Estimated by a model fitted to DFT

Task: estimate the ML-DFT-HSE06 result for the (N_O + Mo_La) complex in hexagonal La2O3 (P-3m1, No. 164) (remark: shallow levels aren't counted).
Answer: (8+/7+) transition level above the valence band 0.75 eV